Values estimated by a neural network for materials that may not exist (not calculations):

When NdCrSbO (P4/nmm, #129) is calculated with ML-r²SCAN, the elastic anisotropy (universal index) is 0.7.